Estimated by a model fitted to DFT

{"formula": "ferroelectric orthorhombic hafnium dioxide", "case": "pair made of a substitutional C impurity at the O site and interstitial Cr", "xc": "ML-estimated HSE06", "binding energy E_b ((C_O–Cr_i)^{2-} from C_O^{2-} + Cr_i^{0}, energy cost of separating the pair) [eV]": 0.89}
{"formula": "4H-carborundum", "case": "pair made of a substitutional Ag impurity at the Si site and a substitutional S impurity at the Si site", "xc": "ML-HSE06", "binding energy E_b (neutral defects, energy cost of separating the pair) [eV]": 3.86}
{"formula": "α-gallium(III) nitride", "case": "pair made of a substitutional Se impurity at the N site and a substitutional Zr impurity at the Ga site", "xc": "surrogate HSE06", "binding energy E_b (neutral defects, energy cost of separating the pair) [eV]": -0.68}